Crystal  Symmetry  Case  Functional  Remark  Result
CaZn2Cd2Sn2Sb6  R3  interstitial Zn  ML-r2SCAN+rVV10 with HSE06 band edges  further charges may be stable  E(0/+1) - E_VBM 0.32 eV
SrMg3TiN4  I41/a  S on N's site  ML-HSE06  further charges may be stable  E(−1/0) - E_VBM 3.30 eV
magnesium selenide (MgSe)  P63/mmc  Se vacancy  ML-HSE06  further charges may be stable  E(−1/0) - E_VBM 3.02 eV
a-La16Se84  -  -  ML-r2SCAN+rVV10  a learned potential made the glass  formation energy per atom -0.47 eV atom⁻¹
Pa2BiRuF17  P-43m  -  ML-r2SCAN+rVV10  -  bulk elastic modulus 39.4 GPa
Sn (100) bonded to BeAl2O4 (100)  -  -  ML-r2SCAN+rVV10  this method failed a lab check  interfacial work of separation 0.93 J m⁻²
FePd8Si2  Immm  -  ML-r²SCAN  -  heat of formation -0.43 eV atom⁻¹
Zr3N2 (11-23)  R-3c  -  ML-r²SCAN  -  work function φ 3.65 eV